| Compound | Symmetry | Case | Functional | me* [m_0] |
|---|---|---|---|---|
| trigonal Nd28C2O41 | P-3, no. 147 | - | ML-r2SCAN | 2.26 |
| hexagonal LaSbSiO6 | P6_322, no. 182 | - | ML-r2SCAN | 0.60 |
| monoclinic NiAu2Cl8 | P2_1/c, no. 14 | - | ML-r²SCAN+U | 3.0 |
| Ba2Ca3MgN4 | P-3m1 | - | ML-r2SCAN | 0.54 |
| triclinic C12H8MnN2Se3Sn | P-1, no. 2 | - | ML-r²SCAN+rVV10 | 4.0 |
| monoclinic CsKLiAs | P2_1/m, no. 11 | - | ML-r²SCAN+rVV10 | 0.235 |
| orthorhombic ordered Ba1.5Sr1.5AlN3 | P2_12_12, no. 18 | - | ML-r2SCAN | 0.47 |
| Al2TlInSi3Au2O14 | P-1 | - | ML-r2SCAN | 6.9 |
| rhombohedral magnesium chloride fluoride | R-3m, no. 166 | - | ML-r²SCAN+rVV10, without spin-orbit coupling, over all directions | 0.45 |
| tetragonal dibarium titanate | I4/mmm, no. 139 | - | ML-r2SCAN | 0.69 |
| triclinic Na4Ta12Al4AgPb2Cl41 | P-1, no. 2 | - | ML-r2SCAN | 15.9 |
| triclinic BaV2(Si2O7)2 | P-1, no. 2 | - | ML-r²SCAN+U | 12.8 |
| orthorhombic Cs2CuPS4 | Fddd, no. 70 | - | ML-r²SCAN+rVV10 | 1.31 |
| monoclinic RbSbBaTe4 | C2/c, no. 15 | - | ML-r²SCAN+rVV10 | 0.44 |
| monoclinic CuMgGaTe3 | Cm, no. 8 | - | ML-r²SCAN+rVV10 | 0.167 |
| tetragonal HBS2 | I-42d, no. 122 | - | ML-r²SCAN+rVV10 | 0.51 |
| cubic Sr6Li4Mn3H19 | Pm-3m, no. 221 | - | ML-r2SCAN | 1.79 |
| monoclinic Ba2V3Te8(TeH) | P2_1/m, no. 11 | - | ML-r²SCAN+U | 2.9 |
| monoclinic BiSeI2 | C2/m, no. 12 | - | ML-r²SCAN+rVV10 | 0.49 |
| monoclinic arsenic monoselenide | P2_1/c, no. 14 | carriers: electrons | ML-HSE06 with spin-orbit coupling where it matters, over all directions | 0.64 |
| cubic Y3Cu3Sb4 | I-43d, no. 220 | - | ML-r2SCAN | 0.264 |
| tetragonal Pb2TcO4 | P4_2/mbc, no. 135 | - | ML-r2SCAN | 1.31 |
| hexagonal aluminum trichloride | P6_3/m, no. 176 | - | ML-r²SCAN+rVV10 | 0.76 |
| trigonal Ca3Cd3PdO8 | P-3, no. 147 | carriers: electrons | ML-HSE06 with spin-orbit coupling where it matters, over all directions | 1.50 |
| cubic In2Cr3O12 | P2_13, no. 198 | - | ML-r2SCAN | 14.1 |
| BaPdP2O7 | Pnma | - | ML-r2SCAN | 6.9 |
| tetragonal KTaSi2O7 | P4bm, no. 100 | - | ML-r2SCAN | 2.16 |
| Ca2CdTe2Se | P21 | - | ML-r²SCAN+rVV10 | 0.46 |
| ZnClAlSe3 | P6122 | - | ML-HSE06 with spin-orbit coupling where it matters, over all directions | 0.45 |
| orthorhombic SbYS3 | Pnma, no. 62 | - | ML-r²SCAN+rVV10 | 0.58 |
| hexagonal ScIn5S9 | P6_3cm, no. 185 | - | ML-r2SCAN | 0.49 |
| orthorhombic Ni(IO3)2·2H2O | Pbca, no. 61 | - | ML-r2SCAN | 1.23 |